{"compound": "Sc4CuGa3", "space_group": "P63/m", "method": "ML-r²SCAN+rVV10", "shear modulus [GPa]": 45.4}
{"compound": "Eu1 Sc2 Se4", "space_group": "Pnma, #62", "system": "Li replacing Eu (LiEu)", "method": "ML-HSE06", "remark": "further charges may be stable", "(0/−) level relative to the valence band maximum [eV]": 0.16}
{"compound": "B1 Fe6 Ga4 Ge4 Y3", "space_group": "Fmm2, #42", "method": "ML-r²SCAN", "formation energy from the elements [eV/atom]": -0.37}
{"compound": "C14H11ClBi2Te", "space_group": "P-1, #2", "method": "ML-r²SCAN+rVV10", "m_e* [m_e]": 2.25}
{"compound": "Al3 Au4 Bi1 Tl2", "space_group": "Fmm2, #42", "method": "ML-r²SCAN", "formation energy from the elements [eV/atom]": -0.20}
{"compound": "BaYAgTe3", "space_group": "Cmcm", "system": "temperature: 300", "method": "ML-r²SCAN+rVV10", "isotopically pure average lattice thermal conductivity at 300 K (r2SCAN, BTE) [W/(m·K)]": 1.36}
{"compound": "In0.1875Al0.8125Sb/AlAs0.3125Sb0.6875 on AlSb(110)", "method": "ML-HSE06 + spin-orbit coupling", "remark": "this method failed a lab check", "band offset VBM(In0.1875Al0.8125Sb) − VBM(AlAs0.3125Sb0.6875) [eV]": 0.20}
{"compound": "RbBaCuSnS4", "space_group": "I222", "method": "ML-HSE06", "estimated energy gap [eV]": 2.64}
{"compound": "Ga5 Hf6", "space_group": "C2/m, #12", "system": "(110) surface", "method": "ML-r²SCAN", "work function φ [eV]": 4.25}
{"compound": "Bi28 Mo2 O47", "space_group": "P1, #1", "system": "Ta replacing Mo (TaMo)", "method": "an ML model of the study of a defect (r²SCAN, against HSE06's band edges)", "remark": "further charges may be stable", "defect formation energy for a midgap Fermi level, minimized over the allowed atomic chemical potentials [eV]": 0.04}
{"compound": "In0.375Al0.1875Ga0.4375As/Hg0.5Zn0.5S0.5Se0.5 interface, (001) orientation, at the in-plane lattice constant of Zn0.75Cd0.25Se", "method": "ML-HSE06 + spin-orbit coupling", "remark": "this method failed a lab check", "band offset VBM(In0.375Al0.1875Ga0.4375As) − VBM(Hg0.5Zn0.5S0.5Se0.5) [eV]": 0.63}
{"compound": "O88 Pb1 Sr7 Ta32", "space_group": "P312, #149", "method": "ML-r²SCAN", "electronic dielectric constant": 4.26}
{"compound": "K0.5Ag0.5SbO3/SrSn0.75Ti0.25O3 interface, (001) orientation, at the in-plane lattice constant of SrZrO3", "method": "an ML model of a dielectric-dependent hybrid + spin-orbit coupling", "remark": "this method failed a lab check", "band offset CBM(SrSn0.75Ti0.25O3) − CBM(K0.5Ag0.5SbO3) [eV]": 2.96}
{"compound": "amorphous Si-Al-O-N (cation ratio Si:Al = 83:17, N/(N+O) = 0.5)", "method": "ML-r²SCAN", "remark": "a learned potential made the glass", "static relative permittivity ε_r": 6.88}
{"compound": "Al1 O3 Pr1", "space_group": "Pnma, #62", "method": "ML-r²SCAN", "effective mass of holes [m_e]": 2.11}
{"compound": "In0.1875Ga0.8125P0.8125Sb0.1875/SiGe (21.875% Ge) interface, (110) orientation, at the in-plane lattice constant of Ge", "method": "ML-HSE06 + spin-orbit coupling", "remark": "this method failed a lab check", "band offset VBM(In0.1875Ga0.8125P0.8125Sb0.1875) − VBM(Si0.78125Ge0.21875) [eV]": -0.11}
{"compound": "Cu3 Te4 W1", "space_group": "P-43m, #215", "method": "ML-PBEsol", "bulk modulus B_0 [GPa]": 30.4}
{"compound": "La2O2Se(0001) (P-3m1)/NbO2(100) (I4_1/a) interface", "method": "ML-r²SCAN+rVV10 with HSE06 band edges", "band offset VBM(La2O2Se) − VBM(NbO2) [eV]": -0.88}
{"compound": "Be1 Mg1 S2", "space_group": "I-42d, #122", "system": "Fe replacing Mg (FeMg)", "method": "ML-HSE06", "remark": "further charges may be stable", "(+/0) level relative to the valence band maximum [eV]": 0.94}
{"compound": "Cd(0001) on Sc2Si2O7(110) (thortveitite structure)", "method": "ML-r²SCAN+rVV10", "remark": "this method failed a lab check", "interface separation energy [J/m^2]": 0.43}
{"compound": "amorphous Ga–Si–Sb–Se (13 at.% Ga, 14 at.% Si, 5 at.% Sb and 68 at.% Se)", "method": "an ML model of a learned potential", "density ρ [g cm⁻³]": 4.00}
{"compound": "In0.3125Ga0.6875As0.875P0.125/Cd0.125Mg0.875Se0.4375Te0.5625 interface, (001) orientation, at the in-plane lattice constant of Zn0.25Cd0.75Se", "method": "ML-HSE06 + spin-orbit coupling", "remark": "this method failed a lab check", "band offset VBM(In0.3125Ga0.6875As0.875P0.125) − VBM(Cd0.125Mg0.875Se0.4375Te0.5625) [eV]": 0.84}
{"compound": "O7 Sm3 Ta1", "space_group": "C222_1, #20", "method": "ML-r²SCAN", "remark": "without LO-TO splitting", "highest phonon wavenumber at q = 0 (without LO–TO splitting) [1/cm]": 866}
{"compound": "amorphous Al0.51Hf0.27Si0.22Ox", "method": "ML-r²SCAN+rVV10", "remark": "a learned potential made the glass", "Young modulus [GPa]": 127}